# Predictions of a model fitted to DFT (not first-principles results)

When the strontium manganese copper germanide Sr3Mn6Cu5Ge6 in P63/mmc, No. 194 is calculated with ML-DFT (r2SCAN), the Im ε_inter at ħω = 2 eV is 17.0.
We ran ML-DFT (r2SCAN) on Sc8Sn2As in P4/mmm and found that its universal anisotropy index A^U is 0.49.
When the chromium cesium boride Cr3CsB3 in R-3m, No. 166 is calculated with ML-DFT (r2SCAN), the cohesive energy per atom is 4.30 eV per atom.
We ran ML-DFT (r2SCAN) on intermetallic Ru2Be17 in P-6m2, No. 187 and found that its ρ0 × λ is 19.1 ×10⁻¹⁶ Ω m².
We ran ML-r2SCAN + SOC on Y(OH)2F in P21/m, No. 11 and found that its CB spin-splitting coefficient α is 0.0000 eV Å.
When NiZr(BO3)2 in R-3, No. 148 is calculated with ML-DFT (r2SCAN), the E is 215 GPa.
We ran ML-r2SCAN and HSE06 on NiMn2O4(O2)2 in Fddd and found that its infrared intensity sum is 7535 km/mol.
We ran ML-DFT (r2SCAN) on the zinc protactinium oxide ZnPa2O6 in P42/mnm, No. 136 (at 300 K) and found that its volumetric specific heat at constant volume is 2.45 MJ/(m³ K).
We ran ML-r2SCAN+rVV10 on MgBr2(0001)/Si(110), fit 4 and found that its interface dipole is -0.25 eV.
When the point defect Sc_{i} in indium scandium antimonide InScSb2 in I-42d, No. 122 (in the growth that favours it most) is calculated with ML-r2SCAN+rVV10 with HSE06 band edges (remark: further charges may be stable), the formation energy (charge +1, Fermi level at VBM) is 1.15 eV.
When Ag2HfO3 in C2/m (at 300 K) is calculated with ML-DFT (r2SCAN), the four-phonon percentage of the total scattering rate of heat-carrying phonons is 24.1.
When the point defect Mo_{V} in iron vanadium oxide FeV3O9 in C2/c, No. 15 is calculated with ML-hybrid DFT (HSE06) (remark: further charges may be stable), the Ec − ε(0/+1) is 0.53 eV.
When BaCaBiSbO6 in P222, No. 16 is calculated with ML-DFT (r2SCAN), the splitting of the top two valence bands is 0.069 eV.
We ran ML-r2SCAN+U on Ra2ZrMoO6 in I4/mmm and found that its universal anisotropy index A^U is 0.145.
When the yttrium cobalt selenide YCo3Se6 in P1, No. 1 is calculated with ML-r2SCAN+U, the predicted hydrostatic deformation potential of the gap (dE_g/dlnV) is 1.81 eV.
We ran ML-r2SCAN+rVV10 on the thallium chromium sulfide Tl3CrS3 in P21/m, No. 11 and found that its maximum local moment m_max is 2.73 Bohr magnetons.